{"formula": "Pd9Pt2Hg2SnSb2", "sg": "Cmmm", "case": "(010) surface", "xc": "ML-BEEF-vdW, on RPBE's structures", "E_ads(O) from BEEF-vdW [eV]": 2.62}
{"formula": "Ca5YMg4", "sg": "Pmmm", "case": "(031) surface", "xc": "an ML model of the study of adsorption in HSE06+D4 (starting from r2SCAN+rVV10's structures)", "Cl* adsorption energy ΔE_ads (hybrid DFT, HSE06+D4) [eV]": -3.14}
{"formula": "La3CoZn2", "sg": "Pnma", "case": "(001) surface", "xc": "ML-r²SCAN", "E_ads(H) from r2SCAN [eV]": -0.81}
{"formula": "Ni4Cu3Ga2(01-13) surface", "sg": "P-3m1", "xc": "ML-RPBE", "RPBE-calculated adsorption energy E_ads for OOH [eV]": 3.43}
{"formula": "GdMg2Ir", "sg": "Cmcm", "case": "(010) surface", "xc": "ML-RPBE", "DFT-RPBE adsorption energy E_ads of C [eV]": 2.44}
{"formula": "SrTi4NiCS4(201) surface", "sg": "P2_1/m", "xc": "an ML model of the study of adsorption in HSE06 (starting from r2SCAN's structures)", "HSE06 adsorption energy of H [eV]": -0.82}
{"formula": "InGa12Ni13SnRh6(001) surface", "sg": "Immm", "xc": "an ML model of the study of adsorption in HSE06 (starting from r2SCAN's structures)", "HSE06 adsorption energy of F [eV]": 0.11}
{"formula": "TaFeSi(10-11) surface", "sg": "P6/mmm", "xc": "ML-RPBE", "DFT-RPBE adsorption energy E_ads of N [eV]": -1.44}
{"formula": "Mg3ZnO4(101) surface", "sg": "P4/mmm", "xc": "an ML model of the study of adsorption in HSE06+D4 (starting from r2SCAN's structures)", "C* adsorption energy ΔE_ads (hybrid DFT, HSE06+D4) [eV]": 4.80}
{"formula": "Ti2Sn2N(10-12) surface", "sg": "P6_3/mmc", "xc": "an ML model of the study of adsorption in HSE06 (starting from r2SCAN's structures)", "HSE06 adsorption energy of H [eV]": -0.58}
{"formula": "LuNbO4 (lutetium orthoniobate)", "sg": "P4/mmm", "case": "(100) surface plane", "xc": "ML-RPBE", "DFT-RPBE adsorption energy E_ads of C [eV]": 4.78}
{"formula": "Zn2Ni9O13(001) surface", "sg": "C2/m", "xc": "ML-RPBE", "DFT-RPBE adsorption energy E_ads of Cl [eV]": 0.02}
{"formula": "CaNi6Si4(10-11) surface", "sg": "P-6m2", "xc": "an ML model of the study of adsorption in HSE06 (starting from r2SCAN's structures)", "ΔE_ads(CO) at the HSE06 level [eV]": -1.98}
{"formula": "NiZnP4(13-1) surface", "sg": "P2_1/c", "xc": "ML-BEEF-vdW, on RPBE's structures", "E_ads(O) from BEEF-vdW [eV]": 0.03}
{"formula": "Hf3N2(0001) surface", "sg": "R-3m", "xc": "ML-RPBE", "DFT-RPBE adsorption energy E_ads of H [eV]": -1.24}
{"formula": "MnSnO4", "sg": "Cmmm", "case": "(100) surface", "xc": "ML-BEEF-vdW, on RPBE's structures", "adsorption energy ΔE_ads of CO calculated with the BEEF-vdW functional [eV]": -0.77}